Machine-learning estimates for real and hypothetical materials.

compound; space group; method; result
LaCuCdAs2; P3m1; ML-r²SCAN+rVV10; hole mass 0.33 m_e
InGaAs4SeS; C2/m; ML-HSE06 + SOC; hole mass 0.52 m_e
Ba3Cu3Hg3NF21; C2; ML-r2SCAN meta-GGA; hole mass 19.7 m_e
CsK2YF6; P2_1/c; ML-r2SCAN meta-GGA; hole mass 22.3 m_e
Sr2AlO3F; P4/nmm; ML-r2SCAN meta-GGA; hole mass 1.27 m_e
Ce2TeH2Br2Cl4; P2/m; ML-r²SCAN+rVV10; hole mass 20.7 m_e
FrCsPb2F6; P-1; ML-r2SCAN meta-GGA; hole mass 1.06 m_e
Cs2NbCu6BS8; P-1; ML-r²SCAN+rVV10; hole mass 3.20 m_e
Cu3Ga2IrO6; C2/m; ML-r²SCAN+U; hole mass 2.63 m_e
RbUGeO5(OLi); P2_1; ML-r2SCAN meta-GGA; hole mass 6.6 m_e
LiBiP2O7; C2; ML-r2SCAN meta-GGA; hole mass 1.94 m_e
Cs3Pb2I4Cl3; Imm2; ML-r²SCAN+rVV10; hole mass 0.308 m_e
Li9Si2H3S4O18; P2; ML-r²SCAN+rVV10; hole mass 13.6 m_e
NiTiSnS3; P2_1/m; ML-r2SCAN meta-GGA; hole mass 0.90 m_e
Sr2SnGeO6; P-43m; ML-r2SCAN meta-GGA; hole mass 1.94 m_e
LaY3V4O16; P21; ML-r2SCAN meta-GGA; hole mass 6.4 m_e
ZnSiP2; I-42d; ML-HSE06 with spin-orbit coupling where it matters, averaged at 300 K, over all directions; mean hole mass in HSE06 0.46 mₑ
Li2ZnTiO4; I-4; ML-r2SCAN meta-GGA; hole mass 3.4 m_e
BaCo2O4; P21/m; ML-r²SCAN+U; hole mass 3.3 m_e
BaNbO(BrO3)5; P21; ML-r2SCAN meta-GGA; hole mass 20.0 m_e
BaSr3Cu8O12; C2; ML-r²SCAN+U; hole mass 1.46 m_e
La4NS3Br3; P6_3mc; ML-r2SCAN meta-GGA; hole mass 2.76 m_e
MgW2O4; Pbcm; ML-r²SCAN+U; hole mass 2.57 m_e
AgBiPtS3; P2_12_12_1; ML-r²SCAN+rVV10, without spin-orbit coupling, averaged at 300 K, over all directions; mean hole mass 1.20 mₑ